Estimated by a model fitted to DFT

Q: What does surrogate r²SCAN+rVV10 give for Pm-3m ScPt(110) on R-3c Ni3C(10-14)?
A: The work of separation W$_{sep}$ is 3.68 J/m^2.

Task: estimate the surrogate r²SCAN+rVV10 result for the MoO$_{2}$(101) (P4$_{2}$/mnm)/Zr(10$\bar{1}$1) (P6$_{3}$/mmc) interface.
Answer: work of separation W$_{sep}$ 4.32 J/m^2

Q: What does surrogate r²SCAN+rVV10 give for F-43m AlAs(100) on Fd-3m Si(111)?
A: The work of separation W$_{sep}$ is 1.81 J/m^2.

Task: estimate the surrogate r²SCAN+rVV10 result for the Pt(110) (Fm$\bar{3}$m)/TiN(100) (Fm$\bar{3}$m) interface.
Answer: work of separation W$_{sep}$ 2.81 J/m^2

Q: What does surrogate r²SCAN+rVV10 give for P4/mmm MnPt(101) on I4/mcm CuAl2(211)?
A: The work of separation W$_{sep}$ is 3.31 J/m^2.

Task: estimate the surrogate r²SCAN+rVV10 result for Fm-3m ScSe(100) on R-3m CaGa2As2(10-14) (remark: this method failed a lab check: work of separation).
Answer: work of separation W$_{sep}$ 0.87 J/m^2

Task: estimate the surrogate r²SCAN+rVV10 result for Sb(0001) deposited on CdF$_{2}$(110) (remark: this method failed a lab check: a work of adhesion's change between two substrates).
Answer: work of separation W$_{sep}$ 0.54 J/m^2

Q: What does surrogate r²SCAN+rVV10 give for the CuAu$_{3}$(110) (Pm$\bar{3}$m)/Ca$_{3}$AsN(100) (Pnma) interface (remark: this method failed a lab check: work of separation)?
A: The work of separation W$_{sep}$ is 2.09 J/m^2.

Q: What does surrogate r²SCAN+rVV10 give for the YSi$_{2}$(001) (I4$_{1}$/amd)/Co$_{2}$MnGe(110) (Fm$\bar{3}$m) interface?
A: The work of separation W$_{sep}$ is 3.34 J/m^2.

Q: What does surrogate r²SCAN+rVV10 give for P4/mmm TaRu(111) on R-3m KErS2(10-14) (remark: this method failed a lab check: work of separation)?
A: The work of separation W$_{sep}$ is 1.68 J/m^2.

Q: What does surrogate r²SCAN+rVV10 give for Ce(001) deposited on S-terminated Ti$_{2}$SC(0001) (remark: this method has passed no lab check, and failed one on pairs that react)?
A: The work of separation W$_{sep}$ is 3.21 J/m^2.

Task: estimate the surrogate r²SCAN+rVV10 result for the Ti$_{2}$O(0001) (P$\bar{3}$m1)/CuAu$_{3}$(111) (Pm$\bar{3}$m) interface.
Answer: work of separation W$_{sep}$ 4.43 J/m^2

Task: estimate the surrogate r²SCAN+rVV10 result for the LaRh$_{2}$(110) (Fd$\bar{3}$m)/K$_{3}$AuO(110) (Pm$\bar{3}$m) interface (remark: this method failed a lab check: work of separation).
Answer: work of separation W$_{sep}$ 1.67 J/m^2

Task: estimate the surrogate r²SCAN+rVV10 result for the C(111) (Fd$\bar{3}$m)/YBO$_{3}$(100) (Cmcm) interface.
Answer: work of separation W$_{sep}$ 1.1 J/m^2

Q: What does surrogate r²SCAN+rVV10 give for the RbHoS$_{2}$(0001) (R$\bar{3}$m)/TbN(100) (Fm$\bar{3}$m) interface?
A: The work of separation W$_{sep}$ is 0.37 J/m^2.

Q: What does surrogate r²SCAN+rVV10 give for Cmcm ScSi(111) on R-3m Pt3Te4(0001)?
A: The work of separation W$_{sep}$ is 1 J/m^2.

Q: What does surrogate r²SCAN+rVV10 give for Pnma HfSi(210) on Fm-3m Al(111)?
A: The work of separation W$_{sep}$ is 2.17 J/m^2.

Task: estimate the surrogate r²SCAN+rVV10 result for La(001) deposited on V$_{2}$C(111) (remark: this method has passed no lab check, and failed one on pairs that react).
Answer: work of separation W$_{sep}$ 2.86 J/m^2

Q: What does surrogate r²SCAN+rVV10 give for the Au(100) (Fm$\bar{3}$m)/LiI(111) (Fm$\bar{3}$m) interface (remark: this method failed a lab check: work of separation)?
A: The work of separation W$_{sep}$ is 0.59 J/m^2.

Q: What does surrogate r²SCAN+rVV10 give for the TiAl$_{3}$(112) (I4/mmm)/TiRe(110) (Pm$\bar{3}$m) interface?
A: The work of separation W$_{sep}$ is 4.78 J/m^2.

Task: estimate the surrogate r²SCAN+rVV10 result for P63/mcm Zr5Ge3(10-10) on Pm-3m CsCl(100) (remark: this method failed a lab check: work of separation).
Answer: work of separation W$_{sep}$ 0.97 J/m^2

Q: What does surrogate r²SCAN+rVV10 give for the VB(010) (Cmcm)/Ti$_{2}$C(110) (Fd$\bar{3}$m) interface?
A: The work of separation W$_{sep}$ is 4.99 J/m^2.

Q: What does surrogate r²SCAN+rVV10 give for the In(101) (I4/mmm)/GeSe(100) (Pnma) interface (remark: this method failed a lab check: work of separation)?
A: The work of separation W$_{sep}$ is 0.56 J/m^2.

Task: estimate the surrogate r²SCAN+rVV10 result for the LaRu$_{2}$(100) (Fd$\bar{3}$m)/Li(100) (Im$\bar{3}$m) interface.
Answer: work of separation W$_{sep}$ 1.94 J/m^2